Rough figures, taken from calculations and perturbed at random.

Our approximate HSE estimate of the binding energy Eb for neutral pair from neutral constituents (> 0 is attractive) for a vacancy of B next to interstitial H in h-BN (P63/mmc) (remark: v_B can rearrange into a lower defect) is about 5.7 eV.
The approximate r2SCAN (VASP, relaxed, datasets: semicore) functional places the ΔSBH for electrons for S_Ge at film site 8 of the a-Ti₀.₆₂(Si,Ge)0.38/Si₀.₅Ge₀.₅ contact (9-fold Ti coordination, sample 3) at 0.09 eV.
The interface segregation energy with respect to a bulk-like site in Si₀.₂₅Ge₀.₇₅ for interstitial Na at the Ge/Si₀.₂₅Ge₀.₇₅(001) interface (0.79 x 10^14 cm^-2) (remark: the alloy is an ordered stand-in), according to approximate r²SCAN, is about 0.0 eV.
At the approximate r2SCAN (VASP, unrelaxed) level, the E_seg (bulk → site) for the phosphorus impurity occupying silicon site 7 in plane 4, surrounded by 4 Si, at an amorphous Ti₀.₅₀Si₀.₅₀ contact on silicon (wide sample 5) is -0.18 eV.
The binding energy Eb for neutral pair from neutral constituents (> 0 is attractive) for the In_{Ga}-Gaᵢ complex in α-gallium nitride, according to approximate HSE, is 0.29 eV.
Turning to the Ge (001)–Ru₂B₃ interface (remark: this method failed its lab check), the approximate r2SCAN with HSE06 band edges barrier height ΦBp amounts to about -0.10 eV.
Approximate PBE0 | the C_{O}-C_{O} complex in alpha-alumina (R-3c) (remark: a level of C_O–C_O may be missing) | trap level Et − Ev (-1/-2) | about 5.52 eV
